ML estimates for materials that may not exist (not first-principles results):

[ML-r²SCAN+rVV10] a-SiO2-SrO-Y2O3 (molar ratio 68.7:28.7:2.6) (remark: a learned potential made the glass): E = 65 GPa
[ML-r²SCAN+rVV10] tetragonal TiSb2 (110) on top of rhombohedral Sb2Te2Se (0001) (remark: this method failed a lab check): work of separation per unit area = 0.49 J/m²
[ML-r²SCAN] Ge3B2As4O12 (Pna21): mh* = 3.22 m0
[ML-r²SCAN] CsRbLiGaF6 (P4mm): high-frequency relative permittivity = 2.16
[ML-r²SCAN with HSE06 band edges] Sc5Si3 on Si(001), with segregated Er (remark: this method failed a lab check; 4f levels left out): n-type Schottky barrier = 0.13 eV
[ML-r²SCAN with HSE06's shift] amorphous La53Ba24Hf23 oxynitride with 13% N (remark: a learned potential made the glass; this method failed a lab check): estimated E_Tauc = 3.50 eV
[ML-RPBE] Ta5B2As (100) (I4/mcm): CO adsorption energy (RPBE) = -2.50 eV
[ML-r²SCAN] PaMnSi2 (100) (Pnma): DFT-r2SCAN adsorption energy of atomic hydrogen = -0.59 eV